Task: estimate the ML-r2SCAN+rVV10 result for MgGa$_2$Te$_2$Se$_2$ (space group P1) (remark: without LO-TO splitting).
Answer: maximum zone-center phonon frequency (no LO-TO splitting) 283 cm⁻¹

Task: estimate the ML-r2SCAN+rVV10 result for CdC5ONH5I2 (space group C2/c) (remark: without LO-TO splitting).
Answer: maximum zone-center phonon frequency (no LO-TO splitting) 3490 cm⁻¹

Task: estimate the ML-r2SCAN meta-GGA result for ordered CsSe$_{0.5}$S$_{0.5}$ (space group Imm2) (remark: without LO-TO splitting).
Answer: maximum zone-center phonon frequency (no LO-TO splitting) 370 cm⁻¹

Task: estimate the ML-r2SCAN meta-GGA result for CsKPbF$_6$ (space group P312) (remark: without LO-TO splitting).
Answer: maximum zone-center phonon frequency (no LO-TO splitting) 482 cm⁻¹

Task: estimate the ML-r2SCAN meta-GGA result for Ga$_3$BiMo$_2$O$_{12}$ (space group P31m) (remark: without LO-TO splitting).
Answer: maximum zone-center phonon frequency (no LO-TO splitting) 952 cm⁻¹

Q: What does ML-r2SCAN meta-GGA give for SbGa$_2$OF$_7$ (space group P-42$_1$m) (remark: without LO-TO splitting)?
A: The maximum zone-center phonon frequency (no LO-TO splitting) is 722 cm⁻¹.

Task: estimate the ML-r2SCAN+U result for ZnNiPdO$_4$ (space group P4$_1$22) (remark: without LO-TO splitting).
Answer: maximum zone-center phonon frequency (no LO-TO splitting) 639 cm⁻¹

Q: What does ML-r2SCAN meta-GGA give for Sc3RhRu2 (space group P4/mmm) (remark: without LO-TO splitting)?
A: The maximum zone-center phonon frequency (no LO-TO splitting) is 272 cm⁻¹.

Task: estimate the ML-r2SCANh result for Ba$_4$Ti$_3$O$_{10}$ (space group I4/mmm) (remark: without LO-TO splitting).
Answer: maximum zone-center phonon frequency (no LO-TO splitting) 657 cm⁻¹

Q: What does ML-r2SCANh give for Sr3LiOsN4O2 (space group Cm) (remark: without LO-TO splitting)?
A: The maximum zone-center phonon frequency (no LO-TO splitting) is 1287 cm⁻¹.

Q: What does ML-r2SCAN+rVV10 give for In$_2$OsBr$_6$ (space group P2$_1$/c) (remark: without LO-TO splitting)?
A: The maximum zone-center phonon frequency (no LO-TO splitting) is 223 cm⁻¹.

Q: What does ML-r2SCAN meta-GGA give for Na2SiTeAs2 (space group Pca21) (remark: without LO-TO splitting)?
A: The maximum zone-center phonon frequency (no LO-TO splitting) is 415 cm⁻¹.

Task: estimate the ML-r2SCAN+U result for W$_3$Si$_2$O$_{13}$ (space group P31m) (remark: without LO-TO splitting).
Answer: maximum zone-center phonon frequency (no LO-TO splitting) 1163 cm⁻¹

Task: estimate the ML-r2SCAN meta-GGA result for Li2Sr3Al2O7Cl4 (space group C2/m) (remark: without LO-TO splitting).
Answer: maximum zone-center phonon frequency (no LO-TO splitting) 1180 cm⁻¹

Task: estimate the ML-r2SCAN meta-GGA result for Sr$_2$SO$_5$ (space group I4mm) (remark: without LO-TO splitting).
Answer: maximum zone-center phonon frequency (no LO-TO splitting) 1087 cm⁻¹

Task: estimate the ML-r2SCAN meta-GGA result for C$_{13}$H$_{10}$N$_2$O$_6$ (space group P-1) (remark: without LO-TO splitting).
Answer: maximum zone-center phonon frequency (no LO-TO splitting) 3268 cm⁻¹

Task: estimate the ML-r2SCAN+rVV10 result for Ba$_2$SmInSe$_5$ (space group Cmc2$_1$) (remark: without LO-TO splitting).
Answer: maximum zone-center phonon frequency (no LO-TO splitting) 242 cm⁻¹

Task: estimate the ML-HSE06 hybrid DFT result for Y2Po5O13 (space group I-4m2) (remark: without LO-TO splitting).
Answer: maximum zone-center phonon frequency (no LO-TO splitting) 672 cm⁻¹

Task: estimate the ML-r2SCAN meta-GGA result for IrPtBi$_4$ (space group P2/m) (remark: without LO-TO splitting).
Answer: maximum zone-center phonon frequency (no LO-TO splitting) 159 cm⁻¹

Task: estimate the ML-r2SCAN meta-GGA result for NiPtF6 (space group R-3) (remark: without LO-TO splitting).
Answer: maximum zone-center phonon frequency (no LO-TO splitting) 605 cm⁻¹

Task: estimate the ML-r2SCAN meta-GGA result for Mg3TeSe2 (space group Cmc21) (remark: without LO-TO splitting).
Answer: maximum zone-center phonon frequency (no LO-TO splitting) 300 cm⁻¹

Task: estimate the ML-r2SCAN meta-GGA result for GdSc$_3$O$_6$ (space group P6$_3$/m) (remark: without LO-TO splitting).
Answer: maximum zone-center phonon frequency (no LO-TO splitting) 696 cm⁻¹

Task: estimate the ML-r2SCAN meta-GGA result for ordered Li$_8$Ta$_{1.5}$Nb$_{0.5}$O$_9$ (space group P-1) (remark: without LO-TO splitting).
Answer: maximum zone-center phonon frequency (no LO-TO splitting) 831 cm⁻¹

Q: What does ML-r2SCAN+U+rVV10 give for chromium tetrafluoride (CrF$_4$) (space group P4$_2$/mnm) (remark: without LO-TO splitting)?
A: The maximum zone-center phonon frequency (no LO-TO splitting) is 784 cm⁻¹.

Task: estimate the ML-r2SCAN+U result for Cs$_3$MoF$_6$ (space group Fm-3m) (remark: without LO-TO splitting).
Answer: maximum zone-center phonon frequency (no LO-TO splitting) 522 cm⁻¹

Task: estimate the ML-r2SCAN meta-GGA result for rubidium fluorosilicate (Rb$_2$SiF$_6$) (space group Fm-3m) (remark: without LO-TO splitting).
Answer: maximum zone-center phonon frequency (no LO-TO splitting) 729 cm⁻¹

Q: What does ML-r2SCAN+rVV10 give for Li$_2$WSe$_4$ (space group P-42m) (remark: without LO-TO splitting)?
A: The maximum zone-center phonon frequency (no LO-TO splitting) is 402 cm⁻¹.

Task: estimate the ML-r2SCAN meta-GGA result for RbHgScTe$_3$ (space group I4$_1$md) (remark: without LO-TO splitting).
Answer: maximum zone-center phonon frequency (no LO-TO splitting) 223 cm⁻¹

Q: What does ML-r2SCAN meta-GGA give for ordered Cs$_{0.4}$K$_{0.6}$Cd$_4$As$_{1.8}$P$_{1.2}$ (space group P-1) (remark: without LO-TO splitting)?
A: The maximum zone-center phonon frequency (no LO-TO splitting) is 290 cm⁻¹.

Task: estimate the ML-r2SCAN+rVV10 result for AlPd₂Ce (space group Pnma) (remark: without LO-TO splitting).
Answer: maximum zone-center phonon frequency (no LO-TO splitting) 317 cm⁻¹

Task: estimate the ML-r2SCAN meta-GGA result for Au2Sn4O11 (space group R-3c) (remark: without LO-TO splitting).
Answer: maximum zone-center phonon frequency (no LO-TO splitting) 744 cm⁻¹

Task: estimate the ML-r2SCANh result for Rb$_2$PbO$_3$ (space group Cmc2$_1$) (remark: without LO-TO splitting).
Answer: maximum zone-center phonon frequency (no LO-TO splitting) 609 cm⁻¹